GeSbS glass (atomic ratio Ge:Sb:S = 19:34:47) by ML-r2SCAN+D3 (remark: a learned potential made the glass) → estimated bandgap without tail states 1.46 eV
V4Re2Si4O25 in P-1 by ML-r2SCAN+rVV10 → effective mass of electrons 11.5 m₀
LaY5Mg6ZrSc2Si4 in C2 by ML-r²SCAN → plasma frequency ωp 1.86 eV
InAs–InAs1−xPx (x = 0.375) heterointerface (substrate: Al0.4375Ga0.5625Sb(001)) by ML-HSE06 + spin-orbit coupling (remark: this method failed a lab check) → hole barrier from InAs into InAs0.625P0.375 0.07 eV
amorphous Ta64Ti28Si8 oxide by ML-r2SCAN with HSE06's shift (remark: a learned potential made the glass; this method failed a lab check) → estimated Eg (Tauc) 4.40 eV
P6/mmm LaCu2(10-11) on I41/amd In2S3(001) by ML-r2SCAN+rVV10 (remark: this method failed a lab check) → work of separation 1.91 J m-2
K3SbSe4 in R3c, (21-31) slab by ML-r²SCAN → surface energy per unit area 0.25 J m-2
radium osmium ruthenium sulfide (RaOsRuS5) in P-6m2 by ML-r²SCAN → estimated bandgap energy 0.00 eV
lithium beryllium iodide (Li2BeI4) in I-42m by ML-HSE → estimated bandgap energy 5.25 eV
RuIrGa3 in I4mm, (110) surface by ML-r²SCAN → surface energy per unit area 1.41 J m-2
Na2SiGeO5 in Ama2 by ML-r²SCAN → electronic contribution to the dielectric constant from r2SCAN 2.53
Rh(001) on LaOBr(001) (matlockite structure) by ML-r2SCAN+rVV10 (remark: this method failed a lab check) → work of separation 0.74 J m-2